Estimates for ideal, clean interfaces

tetragonal Mo5Si3(101) deposited on cubic Ir(111) / estimated r2SCAN+rVV10 / interfacial work of separation: 5.2 J m-2
B1 LaBi(100) deposited on hexagonal NbAu2(10-10) / estimated r2SCAN+rVV10 / interfacial work of separation: 2.5 J m-2
cubic ScPd3(110) deposited on cubic MgAg(111) / estimated r2SCAN+rVV10 / interfacial work of separation: 3.3 J m-2
body-centered cubic Nb(110) deposited on L12 Ni3Si(100) / estimated r2SCAN+rVV10 / interfacial work of separation: 5.2 J m-2